ML-hybrid DFT (HSE06) gives the LuNaAs2Te6 (101) surface (P-1) (from the bulk band edges) an ionization energy of 5.28 eV.

ML-DFT (r2SCAN) gives one lead and one lanthanum atom with their lattice sites swapped in Pb2La2O7 (Fd-3m) (charge: 0) an energy to exchange two nearby atoms of 1.94 eV.

ML-r2SCAN+rVV10 predicts that a film of Cu(001) on rock salt-structured SrO(001) (remark: this method failed a lab check) has a work of separation of 0.91 J/m².

ML-r2SCAN+rVV10 gives bilayer Zr5P2S4 (remark: this method failed a lab check) a work of separation of 0.374 J/m².

an ML model of a dielectric-dependent hybrid + SOC predicts that the β-In2O3/β-(InxGa1−x)2O3 (x = 0.25) heterojunction, pseudomorphic on β-Al1.5Ga0.5O3(010) (remark: this method failed a lab check) has an electron barrier from the first layer into the second of 1.05 eV.

ML-HSE06 + SOC predicts that Si/Si0.09375Ge0.875Sn0.03125 on ZnSe(001) (remark: this method failed a lab check) has an electron barrier from the first layer into the second of 0.66 eV.

ML-r2SCAN+rVV10 with HSE06 band edges gives fluorite ThO2(110) grown on tetragonal KAlF4(001) a valence offset (film less substrate) of 3.25 eV.

ML-r2SCAN with HSE06 band edges predicts that a F-on-O substitution in Mo2O11P2 (Pnma) (remark: further charges may be stable) has a transition level above valence band (+1/0) of 2.81 eV.

ML-r2SCAN+rVV10 gives amorphous La51Hf43Ti6 oxide (remark: a learned potential made the glass) a Young's modulus of 102 GPa.

ML-r2SCAN+rVV10 with HSE06 band edges gives WSSe monolayer (Se side down) contacted by PdBi2 (remark: this method failed a lab check) an electron barrier of 0.66 eV.

ML-r2SCAN+D4 gives BiAl4SiTe3 (Pbcn) a bulk modulus of 27.1 GPa.

ML-DFT (r2SCAN) gives V3Ru9Ho3Si2 (C2/m) a phonon-limited resistivity at 300 K of 65 μΩ cm.

ML-r2SCAN+rVV10 predicts that amorphous Ta56Se44 (remark: a learned potential made the glass) has a density of 10.96 g/cm³.

ML-DFT (r2SCAN) predicts that amorphous lanthanum hafnium scandium oxide (Hf/(La+Hf+Sc) = 0.36, Sc/(La+Hf+Sc) = 0.2) (remark: a learned potential made the glass) has a static dielectric constant of 22.3.

ML-r2SCAN+rVV10 with HSE06 band edges gives a film of Cu(111) on Sn-terminated orthorhombic perovskite-structured CaSnO3(010) an electron barrier of 1.44 eV.

ML-r2SCAN+rVV10 with HSE06 band edges gives Pt on Sn's site in MgSnAsP (I212121) (remark: further charges may be stable) a transition level above valence band (0/-1) of 1.10 eV.